TmIn3 (100)/CoSn2 (101) junction by ML-r2SCAN+rVV10 (remark: this method failed a lab check) -> W_sep 1.7 J/m^2
Zr2P [Pnma, #62], P/Zr site exchange, charge: 0 by ML-r²SCAN -> defect formation energy E_form of a closely spaced antisite pair 4.3 eV
amorphous Al54Si32Ta14 oxide by ML-r²SCAN (remark: a learned potential made the glass) -> ΔEf -3.0 eV atom⁻¹
Sc3WN5 [P21/m] by ML-r²SCAN -> E_form -1.6 eV atom⁻¹
Dy2Pt2Pb [P4/mbm, #127] by ML-r²SCAN (remark: 4f levels left out) -> predicted bandgap 0.0 eV
BaBiVO6 [P312, #149], 300 K by ML-r²SCAN -> κ_lat without phonon-isotope scattering 2.5 W/(m K)
Al0.0625Ga0.9375As0.5625Sb0.4375/In0.125Ga0.875As0.125Sb0.875 heterojunction, (001) orientation, at the in-plane lattice constant of InP by ML-HSE06 with spin–orbit coupling (remark: this method failed a lab check) -> conduction band offset ΔEc (positive if lower in the first layer) 0.2 eV
CsKSr2P2 [Pbca, #61], 300 K by ML-r²SCAN -> κ_lat without phonon-isotope scattering 0.8 W/(m K)
a-Zr0.6Pr0.4O1.8/monolayer WS2 stack by ML-r2SCAN with hybrid band edges (remark: a learned potential made the glass; this method failed a lab check; 4f levels left out) -> conduction band offset (barrier for electrons) 2.6 eV
Al9Ga27As32N4(10-2) [P1, #1] by ML-r²SCAN -> surface formation energy 0.8 J/m^2
CsKSeO3(10-12) [P-3m1, #164] by ML-r²SCAN -> IP 5.0 eV
BaIn5Pd6Au [I4/mmm, #139] by ML-r²SCAN -> E_form -0.6 eV atom⁻¹
BeTe (111)B/SnSe (100) (Pnma) interface by ML-r2SCAN+rVV10 with HSE06 band edges -> valence band offset ΔEv (positive if lower in the substrate) 0.2 eV
amorphous SiO2/HfO2 with an oxide layer of 75% Ho and 25% Sn by ML-r²SCAN (remark: a learned potential made the glass; this method failed a lab check; the HfO2 is largely crystalline) -> gate threshold voltage shift -0.28 V
ZrMnGe2 [Immm, #71] by ML-GGA-PBEsol -> E_form -0.5 eV atom⁻¹
RbSBr [R3m, #160] by ML-HSE06+D3 -> predicted bandgap 3.5 eV
MgCl2 (0001)/Ru2Si (001) junction by ML-r2SCAN+rVV10 (remark: this method failed a lab check) -> W_sep 0.3 J/m^2
aluminum orthovanadate (AlVO4) [I-4, #82], (100) slab by ML-r²SCAN -> IP 8.4 eV
a-Al0.7In0.26Ge0.04O1.52 by ML-r2SCAN+rVV10 (remark: a learned potential made the glass) -> energy of formation -2.8 eV atom⁻¹
Co2Au3 [I4/mmm, #139] by ML-r²SCAN -> modulus of elasticity in shear 39 GPa
Al3TlO(010) [Cmcm, #63] by ML-r2SCAN+rVV10 -> work function 4.2 eV
Ag2HgGeSeS3 [C2/m, #12] by ML-r2SCAN+rVV10 -> modulus of elasticity in shear 13 GPa
Hf2Ta2C3 [C2/m, #12] by ML-r²SCAN -> E_form -0.9 eV atom⁻¹
crystalline V3Pb/a-Al2O3 interface by ML-r²SCAN (remark: a learned potential made the glass) -> unrelaxed Wad 1.6 J/m^2